| compound | space group | case | functional | remark | result |
|---|---|---|---|---|---|
| Mg6Te51Se43 glass | - | - | ML-r²SCAN+rVV10 | a learned potential made the glass | Young's modulus E 18.5 GPa |
| KO2Tl | R-3m | substitutional Ba on the K site (BaK) | ML-r²SCAN with HSE06 band edges | further charges may be stable | charge-state transition level (+/0) referenced to the VBM 2.00 eV |
| 48.9HfO2·42.4BaO·8.7Ta2O5 glass | - | - | ML-r²SCAN with HSE06's shift | a learned potential made the glass; this method failed a lab check | estimated optical gap E_opt from Tauc extrapolation 5.30 eV |
| amorphous SiO2/HfO2 with an oxide layer of 75% Ca and 25% Ba | - | - | ML-DFT-r2SCAN | a learned potential made the glass; this method failed a lab check; the HfO2 is largely crystalline | threshold voltage shift -1.045 V |
| Fm-3m dysprosium dihydride (111) on top of P63/mmc magnesium(0001) | - | - | ML-r²SCAN+rVV10 | this method failed a lab check | ideal work of separation 1.09 J m-2 |
| Sb56Te44 glass | - | - | ML-r²SCAN+D3 | a learned potential made the glass | per-atom formation energy 0.02 eV/atom |
| single-layer hafnium diselenide/1T-TaSe2 | - | - | ML-r²SCAN+rVV10 | - | rigid work of separation 0.26 J m-2 |
| P63/mmc zirconium(0001) on top of P6/mmm tantalum diboride (0001) | - | - | ML-r²SCAN+rVV10 | this method failed a lab check | ideal work of separation 6.01 J m-2 |
| BeO96Sr5Ta36 | Pm | - | ML-DFT-HSE06 | - | estimated E_gap 4.37 eV |
| R-3m MgAl2Se4(0001) on top of I4/mmm titanium trialuminide (101) | - | - | ML-r²SCAN+rVV10 | this method failed a lab check | ideal work of separation 0.56 J m-2 |
| Ba2HfN5Re | C2/m | - | ML-DFT-r2SCAN | - | compression modulus 82 GPa |
| 83SiO2·17TeO2 glass | - | - | ML-DFT-r2SCAN | a learned potential made the glass | static dielectric constant 5.13 |
| Ge10As8Sb11Te71 glass | - | - | an ML model of a learned potential | - | density (d) 5.64 g/cc |
| MoPt2Si3 on Si(111), with segregated F | - | - | ML-r²SCAN with HSE06 band edges | this method failed a lab check | n-type Schottky barrier 0.60 eV |
| Cu3Mg5N6Ta(11-2) | C2 | - | ML-DFT-r2SCAN | - | ionization energy 3.80 eV |
| IrOS | P42/mnm | - | ML-DFT-r2SCAN | - | intrinsic resistivity at 300 K 20.5 micro-ohm cm |
| Mg-doped Ta at 900 K | - | - | ML-DFT-r2SCAN | - | ΔG_seg at grain boundaries -0.62 eV |
| Al3GeS4 | P-43m | interstitial S | ML-DFT-HSE06 | further charges may be stable | charge-state transition level (0/-) referenced to the VBM 1.05 eV |
| Ho4Si2O7S3 | P1 | - | ML-DFT-r2SCAN | - | average linear thermal expansion coefficient at 300 K 8.2 ppm/K |
| Bi3InS4Se2 | C2/m | - | ML-DFT-r2SCAN | - | average electron effective mass 0.30 m_e |
| film of NbRh on InGaAs2(001) | - | - | ML-DFT-r2SCAN | - | γ_int 0.57 J m-2 |
| O3Sr | Aea2 | substitutional F on the O site (FO) | ML-DFT-HSE06 | further charges may be stable | charge-state transition level (0/-) referenced to the VBM 1.23 eV |
| Zr2Fe3Ge | P63/mmc | - | ML-DFT-PBEsol | - | intrinsic resistivity at 300 K 47 micro-ohm cm |
| alumina covered by Os3Sn, with 4.5 interfacial O atoms per nm² | - | - | ML-DFT-r2SCAN | a learned potential made the glass | unrelaxed work of adhesion 1.62 J m-2 |
| Ti2Ta4C3As3 | C2/c | - | ML-DFT-r2SCAN | - | compression modulus 214 GPa |
| Fe2Pt8W | C2/m | - | ML-DFT-r2SCAN | - | estimated E_gap 0.00 eV |
| Cd2GeP4Sn | I-4 | at a temperature of 300 K | ML-DFT-r2SCAN | - | isotopically pure κ_ph 14.8 W/(m K) |
| Ga(010) on LaOBr(001) (matlockite structure) | - | - | ML-r²SCAN+rVV10 with HSE06 band edges | - | n-type Schottky barrier 1.90 eV |
| In5O4 | P21/c | - | ML-DFT-PBEsol | - | intrinsic resistivity at 300 K 36.2 micro-ohm cm |
| Br6CaCsTl | P312 | - | ML-r²SCAN+rVV10 | - | average electron effective mass 1.15 m_e |
| HfO8Ti3 | P2/m | - | ML-r²SCAN and r²SCAN+rVV10 | - | ε_inf 6.14 |
| Ca3Rh3Zn | Cmcm | - | ML-DFT-r2SCAN | - | estimated E_gap 0.00 eV |